formula	symmetry	method	result
cubic Hg2O7Ru2	Fd-3m, #227	ML-r2SCAN+SOC	r2SCAN gap with the coupling 0.2 eV
ZrSc4Rh5	P4/m	ML-r²SCAN	net magnetic moment 0.00 μB per atom
orthorhombic CrIr15Ni7Rh7Sc7	Amm2, #38	ML-r²SCAN	hydrostatic bulk modulus 240 GPa
tetragonal NbO6Sr2V	I4/m, #87	ML-r2SCAN+U	refractive index at 589 nm 2.4